Estimated by a model fitted to DFT

1. trigonal Ta2C(0001)/cubic CoGa(110): ML-r2SCAN+rVV10 work of separation 4.68 J/m²
2. ZrSi2-type HfGe2(010)/MoSi2-type TaNi2(001): ML-r2SCAN+rVV10 work of separation 3.66 J/m²